Values estimated by a neural network for real and hypothetical materials (not simulated directly):

Compound & Space group & Functional & Bulk modulus B$_{0}$ [GPa] \\
\hline
La$_{8}$Gd$_{12}$Al$_{10}$O$_{45}$ & P2$_{1}$/c & ML-r²SCAN & 173 \\